Predictions of a model fitted to DFT for possibly hypothetical materials (not simulated directly).

Q: What does ML-r2SCAN give for La3Mg2Au3Sn (space group Amm2)?
A: The width of hyperbolic range is 0.000 eV.

Q: What does ML-r2SCAN give for TiNb2Bi4PdW (space group P4/mmm, No. 123)?
A: The width of hyperbolic range is 0.000 eV.

Task: estimate the ML-r2SCAN result for TiCoSi (space group P-62m, No. 189).
Answer: width of hyperbolic range 0.000 eV

Task: estimate the ML-r2SCAN result for Mg5Pd6Zn (space group Immm).
Answer: width of hyperbolic range 0.000 eV

Q: What does ML-r2SCAN give for Zr3RuRh2Al3 (space group P-62m, No. 189)?
A: The width of hyperbolic range is 0.000 eV.

Task: estimate the ML-r2SCAN result for Ba2ZrSn2GeSb2 (space group P-3m1, No. 164).
Answer: width of hyperbolic range 0.000 eV

Q: What does ML-r2SCAN+rVV10 give for InLa4Te8 (space group I222, No. 23)?
A: The width of hyperbolic range is 0.035 eV.

Task: estimate the ML-r2SCAN result for V3Ni (space group Immm, No. 71).
Answer: width of hyperbolic range 0.000 eV

Q: What does ML-r2SCAN give for Ti4Nb4Ni (space group I4/mmm, No. 139)?
A: The width of hyperbolic range is 0.000 eV.

Q: What does ML-r2SCAN give for YCuRh2 (space group P4/mmm, No. 123)?
A: The width of hyperbolic range is 0.000 eV.

Task: estimate the ML-r2SCAN result for Pt2Zn3 (space group P-3m1, No. 164).
Answer: width of hyperbolic range 0.000 eV

Q: What does ML-r2SCAN give for Sc2SnPt3 (space group Immm)?
A: The width of hyperbolic range is 0.001 eV.

Q: What does ML-r2SCAN give for Ba2La4InGa2Pt2 (space group R3m, No. 160)?
A: The width of hyperbolic range is 0.000 eV.

Task: estimate the ML-r2SCAN result for Hf4InGeN2 (space group P-6m2).
Answer: width of hyperbolic range 0.000 eV

Q: What does ML-r2SCAN give for Ca3Rh2Si4 (space group C2/m)?
A: The width of hyperbolic range is 0.000 eV.

Task: estimate the ML-r2SCAN result for TiTaMgRh (space group P4mm, No. 99).
Answer: width of hyperbolic range 0.000 eV